Estimates, from a fitted model

For each compound: ML-estimated average volume per atom [Å³/atom]; ML-estimated enthalpy of formation ΔH_f [eV/atom]; ML-estimated Debye temperature θ_D [K]
CaGaPF10 | 13.61, -3.2, 320
SnH6C2TeOF2 | 13.18, -0.72, 199
Ge3O7 [P-1] | 12.62, -1.8, 447
Zr2Hf5 | 22.6, -0.06, 240
Al6BaCuO12Rb2 | 14.71, -3.0, 427
CoFeO6Tb2 | 11.04, -2.8, 454
CrH10C2Rb2I4 | 19.38, -0.45, 152
Al2Cs2MnS5 | 27.6, -1.5, 208
AgCa3F20Zr3 | 15.75, -3.8, 330
Nb2RhS6 | 18.39, -0.9, 289
NbNiO6V | 11.03, -2.3, 499
Cr2HoPd2 | 17.16, -0.38, 255
K3SmAl12Ga3S12I | 24.7, -1.1, 276
CIr4Pd2Sc2 | 14.27, -0.69, 282
As2Co2O8Zn [C2/c] | 11.98, -1.5, 409
KNbO6Sr3 | 15.83, -3.0, 381
H12MnO14Rb2Se2 | 11.79, -1.2, 272
K4Ni7P6O24 | 12.18, -2.2, 498
Na0.95K0.05AlMo2O8 | 14.32, -2.3, 385
ReSb | 19.33, 0.07, 248
IrPTb | 17.93, -1.2, 269
Gd0.5Y0.5SbO2N | 14.98, -2.0, 332
Ga13Rb3 | 23.5, -0.19, 261
Ag2CoCl4 | 22.1, -0.8, 157
BLa2NiO6 | 11.61, -3.0, 434
Er3Rb3S16Sb4 | 26.6, -1.1, 202
Cs2K2O17Tl10 | 16.95, -1.0, 207
Rb3Sb2Pt3 | 30.2, -0.47, 143
ClF2KO4S2 | 17.98, -1.6, 183
C2CsSe2 | 28.9, -0.11, 123
Ag3Ca7 | 33.0, -0.22, 209
LiRbTe | 32.4, -1.2, 184